These calculated values have been blurred a little, so none is exact.

The value we adopt for the approximate r²SCAN work of separation W_sep without relaxation of crystalline Zr3AlN4 on an a-Al2O3 substrate, with 2 O/nm² at the interface (remark: a learned potential made the glass) is about 2.8 J/m^2.
According to approximate PBE0, the ε(+2/+1) − E_v for Mg on Al's site next to a vacancy of Al in alpha-Al2O3 (R-3c) (remark: Mg_Al–v_Al(+2) can rearrange into a lower defect; the host may rearrange around Mg_Al–v_Al(+2); Mg_Al–v_Al(+1) can rearrange into a lower defect; the host may rearrange around Mg_Al–v_Al(+1); Mg_Al–v_Al can rearrange into a lower defect) equals about 1.11 eV.
Entry for a-Ti0.50Si0.50/Si interface model 17 with S_Si in plane 3 (site 1, 4 Si in the first shell): approximate r2SCAN (VASP, relaxed) electron injection barrier shift = -0.61 eV.
Applied to a nearest-neighbor F_{N}–C_{N} pair in α-gallium nitride, approximate r²SCAN gives the pair binding energy for C_{N}^-1 + F_{N}^+2 ⇌ (C_{N}–F_{N})^+1 (energy released on pairing) as 0.91 eV.
The 3D migration energy E_m (upper bound) that approximate r²SCAN assigns to H_{i} migration in ordered ferroelectric Hf0.5Zr0.5O2 (q=+1) is about 1.4 eV.
Question: For a nearest-neighbor Zr_{Sc}–F_{O} pair in cubic scandium oxide, what is the lowest obtained energy ΔE_min at 4.65 Å defect spacing and charge +2, measured from the closest-pair configuration in approximate r²SCAN? Answer: -0.1 eV.
Approximate HSE06 predicts the ε(0/−1) − E_v for a nearest-neighbor W_{Hf}–Sc_{Hf} pair in ordered Hf0.5Zr0.5O2 (Pc, chemically ordered alloy) to be 3.5 eV.
With the approximate r2SCAN+rVV10 with HSE06 band edges functional, the electron barrier from GeTe into MgO for a MgO(100) (Fm-3m)/GeTe(100) (Fm-3m) junction works out to 4.3 eV.
With exchange and correlation described by approximate HSE06, the pair binding energy for neutral defects (energy released on pairing) for a nearest-neighbor B_{N}–B_{N} pair in hexagonal boron nitride is 3.18 eV.
Density functional theory with approximate HSE06+SOC puts the E_seg relative to the bulk for C for Si in plane 1 (site 4, with 3 Ti and 3 Si as neighbours) at a contact of amorphous Ti0.50Si0.50 on Si, sample 13 at about -0.92 eV.
If you need the pair binding energy for neutral defects (energy released on pairing) for a nearest-neighbor F_{i}–S_{O} pair in monoclinic hafnium oxide (P2_1/c) (remark: S_O–F_i can rearrange into a lower defect; the host may rearrange around F_i(0); F_i can rearrange into a lower defect), approximate HSE06 gives about 1.53 eV.
